Machine-learning estimates, not calculations

| crystal | theory | W_sep [J m-2] |
|---|---|---|
| α-Ti3AlC2(0001)/B2 TbMg(100) interface | ML-estimated r2SCAN+rVV10 | 2.94 |